Machine-learning estimates, not calculations

At the estimated r2SCAN+rVV10 level, P213 RuSi(110) on Fm-3m CdF2(110) shows an ideal work of separation of 1.3 J/m^2.